compound & symmetry & functional & predicted derivative of the smallest direct gap with respect to ln V [eV] \\
\hline
Fr$_6$Ba$_5$Zr$_2$F$_{30}$ & No. 52 & ML-r2SCAN & 0.3 \\
BaNiScS$_3$ & No. 63 & ML-r²SCAN+rVV10 & 0.8 \\
Sr$_6$LaP$_3$I$_3$Cl$_3$ & No. 123 & ML-r²SCAN+rVV10 & 2.0 \\
copper antimony diselenide (CuSbSe$_2$) & No. 50 & ML-r²SCAN+rVV10 & -1.0 \\
CaIO$_3$F & No. 14 & ML-r²SCAN+rVV10 & 1.5 \\
BiMnSbO$_6$ & No. 149 & ML-r²SCAN+U & 1.4 \\
Ba$_2$MnZrS$_5$ & No. 36 & ML-r2SCAN & 2.7 \\
MnGe$_3$O$_8$ & No. 186 & ML-r²SCAN+U & -6.9 \\
FrMnMo3I3Cl8 & R3 & ML-r²SCAN+U+rVV10 & 0.3 \\
FeZnBi$_2$F$_6$ & No. 225 & ML-r2SCAN & -0.1 \\
sodium metaphosphate (NaPO$_3$) & No. 14 & ML-r2SCAN & -3.3 \\
Sc$_6$SeO$_{12}$ & No. 148 & ML-r2SCAN & -4.1 \\
C$_6$H$_{12}$MgF$_{12}$Be & No. 15 & ML-r²SCAN+rVV10 & -2.1 \\
GaSF & No. 58 & ML-r²SCAN+rVV10 & -0.9 \\
Ba$_{18}$H$_{10}$P$_4$O$_4$Zn & No. 2 & ML-r²SCAN+rVV10 & 0.9 \\
RaV$_4$O$_8$ & No. 12 & ML-r²SCAN+U & 1.3 \\
KPO$_3$NNa$_3$ & No. 14 & ML-r2SCAN & -5.9 \\
CaB3O5(OH) & Pna21 & ML-r2SCAN & -5.4 \\
C6H6BaNO3Te & P21/c & ML-r²SCAN+rVV10 & 1.3 \\
InBi$_3$O$_6$ & No. 12 & ML-r²SCAN+U & 0.2 \\
NaSiB$_3$O$_7$ & No. 4 & ML-r²SCAN+rVV10 & -4.6 \\
RaBiO$_2$Br & No. 2 & ML-r²SCAN+rVV10 & 0.9 \\
Li$_4$Zn(NH$_2$)$_6$ & No. 20 & ML-r2SCAN & -2.9 \\
Fr$_3$MoWCl$_9$ & No. 150 & ML-r²SCAN+U+rVV10 & 0.6 \\
C$_8$H$_9$AgF$_3$AlO & No. 1 & ML-r²SCAN+rVV10 & 1.2 \\
ordered Cs$_{0.25}$Na$_{0.75}$CoO$_2$ & No. 167 & ML-r²SCAN+U & -0.5 \\
ordered BeTe$_{0.5}$Se$_{0.5}$ & No. 97 & ML-r2SCAN & 1.9 \\
Bi$_2$SiS$_5$ & No. 4 & ML-r²SCAN+rVV10 & 2.5 \\
Cs$_3$In$_2$FeCl$_{11}$ & No. 14 & ML-r²SCAN+U+rVV10 & 0.0 \\
BaCuS$_2$ & No. 2 & ML-r2SCAN & 1.4 \\